Estimates, from a fitted model

ML-estimated band gap [eV]
Rb2Ga3CuSe6 (rubidium gallium copper selenide), 1.7
Al2Se0.15S2.85, 3.8
Fe1.94Ga0.06O3, 2.2
Cr0.9Mo0.1Ge2 (chromium molybdenum germanide), 0.27
Bi1.49Sb0.51YO4Cl, 2.2
BeIn2SiAs4, 1.4
Co6Tl6O24H12, 2.1
Dy3LaSe6 (dysprosium lanthanum selenide), 1.5
Ga5Ge0.85P0.15Pb4S12, 2.4
Zr0.85Ti0.15S2 (zirconium titanium sulfide), 1.4
hexagonal Ga2Cs2Bi2S3Cl8 (P-62c), 2.8
Ce0.25As0.75Te1.85, 0.43
RbCaSmO3 (rubidium calcium samarium oxide), 5.4
Na0.9Tl0.1Nb2PS10, 1.7
Ni2Cu7As6O24, 2.6
KSn2BiO6, 3.1
Gd2Li2O10Ti3, 3.6
NdAgS2 (neodymium silver sulfide), 2.2
Mg0.7Cd0.3S (magnesium cadmium sulfide), 3.9
Li0.7Eu3Ag1.3Ge2Se8, 1.7
Cs3Nb2SSe11, 1.5
In0.05Ga0.95N, 3.1
orthorhombic Ta2PtS5 (tantalum platinum sulfide) (Cmcm), 0.54
Sr2Mn0.9Mg0.1Ge2O7, 3.5
LaBiSe3 (Pna21), 0.60
Ga0.74In0.26Sb (gallium indium antimonide), 0.50
orthorhombic BaCdGeS4 (Ama2), 3.3
FeCl2.55I0.45, 2.1
MoSe1.7S0.3 (P63/mmc), 1.6
Na7As2I, 1.4
KSe (P-62m), 1.7
Pb3SBr2O5, 3.6